Surrogate-model predictions

m-ZrO2, Be_Zr-Y_Zr associate by ML-predicted HSE06 (remark: shallow levels aren't counted) => (0/1+) charge transition level above the VBM 0.71 eV